Crystal & Method & Remark & Result \\
\hline
β-Al$_{0.25}$In$_{0.5}$Ga$_{1.25}$O$_3$/β-AlGaO$_3$ heterojunction, pseudomorphic on β-Al$_{1.25}$In$_{0.25}$Ga$_{0.5}$O$_3$(001) & an ML model of a dielectric-dependent hybrid + spin-orbit coupling & this method failed a lab check & CBO (β-AlGaO$_3$ relative to β-Al$_{0.25}$In$_{0.5}$Ga$_{1.25}$O$_3$) 1.19 eV \\
Ba0.5Pb0.5TiO3/BaGeO3 on PbZrO3(001) & an ML model of a dielectric-dependent hybrid + spin-orbit coupling & this method failed a lab check & CBO (BaGeO$_3$ relative to Ba$_{0.5}$Pb$_{0.5}$TiO$_3$) -1.51 eV \\
β-AlIn0.25Ga0.75O3/β-Al1.25In0.5Ga0.25O3 on β-Al0.25In0.25Ga1.5O3(−201) & an ML model of a dielectric-dependent hybrid + spin-orbit coupling & this method failed a lab check & CBO (β-Al$_{1.25}$In$_{0.5}$Ga$_{0.25}$O$_3$ relative to β-AlIn$_{0.25}$Ga$_{0.75}$O$_3$) 0.06 eV \\
β-Al0.5In0.25Ga1.25O3/β-Sc2O3 on β-Al1.25Ga0.75O3(−201) & an ML model of a dielectric-dependent hybrid + spin-orbit coupling & this method failed a lab check & CBO (β-Sc$_2$O$_3$ relative to β-Al$_{0.5}$In$_{0.25}$Ga$_{1.25}$O$_3$) 1.06 eV \\
AgTaO$_3$/SrZr$_x$Hf$_{1-x}$O$_3$ (x = 0.75) heterojunction, pseudomorphic on KNbO$_3$(001) & an ML model of a dielectric-dependent hybrid + spin-orbit coupling & this method failed a lab check & CBO (SrZr$_{0.75}$Hf$_{0.25}$O$_3$ relative to AgTaO$_3$) 1.75 eV \\
K$_x$Ag$_{1-x}$TaO$_3$ (x = 0.5)/YScO$_3$ heterojunction, pseudomorphic on SrTiO$_3$(001) & an ML model of a dielectric-dependent hybrid + spin-orbit coupling & this method failed a lab check & CBO (YScO$_3$ relative to K$_{0.5}$Ag$_{0.5}$TaO$_3$) 3.03 eV \\
NaTaO$_3$/K$_{0.5}$Na$_{0.5}$Nb$_{0.5}$Sb$_{0.5}$O$_3$ heterojunction, pseudomorphic on KSbO$_3$(001) & an ML model of a dielectric-dependent hybrid + spin-orbit coupling & this method failed a lab check & CBO (K$_{0.5}$Na$_{0.5}$Nb$_{0.5}$Sb$_{0.5}$O$_3$ relative to NaTaO$_3$) 0.24 eV \\
Ba$_{0.5}$Pb$_{0.5}$Zr$_{0.25}$Ti$_{0.75}$O$_3$/SrTiO$_3$ heterojunction, pseudomorphic on AgTaO$_3$(001) & an ML model of a dielectric-dependent hybrid + spin-orbit coupling & this method failed a lab check & CBO (SrTiO$_3$ relative to Ba$_{0.5}$Pb$_{0.5}$Zr$_{0.25}$Ti$_{0.75}$O$_3$) 0.26 eV \\
Ba$_{0.5}$Sr$_{0.5}$Zr$_{0.75}$Hf$_{0.25}$O$_3$/Sr$_{0.5}$Ca$_{0.5}$Zr$_{0.75}$Ti$_{0.25}$O$_3$ heterojunction, pseudomorphic on Ba$_{0.5}$Sr$_{0.5}$Zr$_{0.75}$Hf$_{0.25}$O$_3$(001) & an ML model of a dielectric-dependent hybrid + spin-orbit coupling & this method failed a lab check & CBO (Sr$_{0.5}$Ca$_{0.5}$Zr$_{0.75}$Ti$_{0.25}$O$_3$ relative to Ba$_{0.5}$Sr$_{0.5}$Zr$_{0.75}$Hf$_{0.25}$O$_3$) -0.81 eV \\
YAlO3/AgSbO3 on BaTiO3(001) & an ML model of a dielectric-dependent hybrid + spin-orbit coupling & this method failed a lab check & CBO (AgSbO$_3$ relative to YAlO$_3$) -4.04 eV \\
β-(Al$_x$In$_{1-x}$)$_2$O$_3$ (x = 0.75)/β-Al$_{1.25}$In$_{0.5}$Ga$_{0.25}$O$_3$ heterojunction, pseudomorphic on β-Al$_{0.75}$Ga$_{1.25}$O$_3$(010) & an ML model of a dielectric-dependent hybrid + spin-orbit coupling & this method failed a lab check & CBO (β-Al$_{1.25}$In$_{0.5}$Ga$_{0.25}$O$_3$ relative to β-Al$_{1.5}$In$_{0.5}$O$_3$) -0.45 eV \\
β-(Al$_x$Ga$_{1-x}$)$_2$O$_3$ (x = 0.625)/β-(Al$_x$Ga$_{1-x}$)$_2$O$_3$ (x = 0.75) heterojunction, pseudomorphic on β-Al$_{0.75}$Ga$_{1.25}$O$_3$(001) & an ML model of a dielectric-dependent hybrid + spin-orbit coupling & this method failed a lab check & CBO (β-Al$_{1.5}$Ga$_{0.5}$O$_3$ relative to β-Al$_{1.25}$Ga$_{0.75}$O$_3$) 0.18 eV \\
Ba$_x$Sr$_{1-x}$ZrO$_3$ (x = 0.5)/BaSn$_x$Ge$_{1-x}$O$_3$ (x = 0.25) heterojunction, pseudomorphic on Ba$_{0.5}$Pb$_{0.5}$SnO$_3$(001) & an ML model of a dielectric-dependent hybrid + spin-orbit coupling & this method failed a lab check & CBO (BaSn$_{0.25}$Ge$_{0.75}$O$_3$ relative to Ba$_{0.5}$Sr$_{0.5}$ZrO$_3$) -3.42 eV \\
CaZrO$_3$/NaSbO$_3$ heterojunction, pseudomorphic on K$_{0.5}$Na$_{0.5}$TaO$_3$(001) & an ML model of a dielectric-dependent hybrid + spin-orbit coupling & this method failed a lab check & CBO (NaSbO$_3$ relative to CaZrO$_3$) -3.51 eV \\
YLuO$_3$/Ba$_{0.5}$Sr$_{0.5}$Hf$_{0.25}$Ti$_{0.75}$O$_3$ heterojunction, pseudomorphic on KTaO$_3$(001) & an ML model of a dielectric-dependent hybrid + spin-orbit coupling & this method failed a lab check & CBO (Ba$_{0.5}$Sr$_{0.5}$Hf$_{0.25}$Ti$_{0.75}$O$_3$ relative to YLuO$_3$) -3.14 eV \\
Ba$_x$Pb$_{1-x}$ZrO$_3$ (x = 0.5)/La$_x$Bi$_{1-x}$ScO$_3$ (x = 0.5) heterojunction, pseudomorphic on BaSn$_{0.5}$Ti$_{0.5}$O$_3$(001) & an ML model of a dielectric-dependent hybrid + spin-orbit coupling & this method failed a lab check & CBO (La$_{0.5}$Bi$_{0.5}$ScO$_3$ relative to Ba$_{0.5}$Pb$_{0.5}$ZrO$_3$) -0.14 eV \\